Short answer: ML-estimated high-frequency dielectric constant of triclinic Er₅Gd₃O₁₂ (No. 1) is 3.89.